Estimates for ideal, clean interfaces

[estimated r2SCAN+rVV10] orthorhombic MgGeN₂(100)/orthorhombic Cu₂MgSiSe₄(110) junction: work of separation = 0.8 J/m²